Predictions of a model fitted to DFT for real and hypothetical materials

Task: estimate the ML-r²SCAN result for a Se₃Pd(210) slab [Fm-3m].
Answer: specific surface energy 0.26 J m-2

Q: What does ML-r²SCAN give for Ta₅B₆ in contact with Ga₂AsP(001)?
A: The γ_int is 1.65 J m-2.